Machine-learning estimates, not calculations

2H-AlN, Sr_Al-Y_Al complex
functional: estimated HSE06
energy gain upon Sr_Al(-1) + Y_Al(0) → Sr_Al–Y_Al(-1): -0.04 eV